Machine-learning estimates, not calculations

ML-predicted HSE06 hybrid DFT run on monoclinic hafnium oxide (P2₁/c), complex formed by interstitial copper and hafnium-site aluminum (Cuᵢ–Al_Hf) (remark: shallow levels aren't counted) finished: transition level above valence band (+2/+1) = 0.81 eV
ML-HSE06 hybrid DFT run on theta-alumina, complex formed by interstitial fluorine and aluminum-site yttrium (Fᵢ–Y_Al) (remark: shallow levels aren't counted) finished: transition level above valence band (+1/0) = 0.59 eV